ML-HSE06 gives La2PdSiO6 in P1 an ε_inf of 4.07.

ML-r²SCAN and r²SCAN+rVV10 predicts that KPuP2S7 in P21/c has an ε_inf of 4.63.

ML-r²SCAN and r²SCAN+rVV10 predicts that AgBGeS4 in P-1 has an ε_inf of 6.03.

ML-r2SCAN gives LaAgOTe in P4/nmm an ε_inf of 7.47.

ML-PBEsol+U, on the structure from r²SCAN gives YBi7Si8O28 in C2 an ε_inf of 4.21.

ML-r2SCAN predicts that KAsSe2 in Cc has an electronic part of the relative permittivity at the r²SCAN level of 5.09.

ML-HSE06 gives SrNd2CaO5 in P21/c an ε_inf of 3.84.

ML-r2SCAN predicts that SrSb3S3Br5 in P1 has an electronic part of the relative permittivity at the r²SCAN level of 5.71.

ML-HSE06 gives FePTe in P1 an ε_inf of 18.8.

ML-r²SCAN+U and HSE06 predicts that Gd5Sb2O12 in C2 has an ε_inf of 4.15.

ML-HSE06 gives Mn9Ag3Au4F48 in I4/mmm an ε_inf of 3.26.

ML-HSE06 predicts that La2CoScO6 in P21/c has an ε_inf of 4.91.